Properties predicted by machine learning for real and hypothetical materials:

## film of crystalline W₃ZrN₄ on amorphous HfO₂
ML-r²SCAN results
remark: a learned potential made the glass; this method failed a lab check
effective work function: 4.43 eV

## Au₃₁TlS₁₆ in R3̄m
ML-r2SCAN+rVV10 results
mean lattice thermal conductivity with one isotope of each element at 300 K by the Boltzmann equation in r2SCAN: 0.63 W/(m K)

## osmium disulfide (OsS₂) in C2/c, (001) facet, from the bulk band edges
ML-r²SCAN results
ionization potential: 5.43 eV

## AlGaN₂(0001̄)/ScRu interface
ML-r2SCAN with HSE06 band edges results
remark: this method failed a lab check
electron barrier: 1.61 eV

## non-crystalline Ge₂₂S₃₈Se₂₉Si₁₁
an ML model of a learned potential results
density: 2.86 g/cm³

## CaGe(BO3)2 in P2/c
ML-r²SCAN results
hole mass: 4.7 m_e

## amorphous Al0.8La0.2O0.91N0.39 on InGaAs2
ML-r2SCAN with hybrid band edges results
remark: a learned potential made the glass; this method failed a lab check
electron barrier: 2.61 eV

## Bi₄FeInSe₈ICl in P1̄
ML-r²SCAN results
electronic permittivity by r2SCAN: 11.5

## HgCa₃Se₃S in P2
ML-r²SCAN results
shear modulus: 21.0 GPa

## YBr₂F in Immm
ML-vdW-DF-cx results
predicted band gap: 3.49 eV

## Au₂Pd in R3̄m, (011̄5) facet
ML-r²SCAN results
work function: 5.21 eV

## AlGa₄Sb₅ in R3m, Fe_Ga
ML-r2SCAN+rVV10 with HSE06 band edges results
remark: further charges may be stable
transition level above valence band (0/-1): 0.28 eV

## non-crystalline Ti₀.₄₈Al₀.₂₆Nb₀.₂₆O₂
ML-r²SCAN results
remark: a learned potential made the glass
static dielectric constant: 21.6

## YScO₃(100)/c-BN(110)
ML-r2SCAN+rVV10 with HSE06 band edges results
valence offset (film less substrate): -1.53 eV

## tantalum dioxide (TaO₂) in P4₂/mnm, (110) facet
ML-r²SCAN results
surface energy: 1.19 J/m2

## ZrTeS4 in P2/m
ML-r2SCAN+rVV10 results
remark: without LO-TO splitting
highest zone-center phonon: 329 cm-1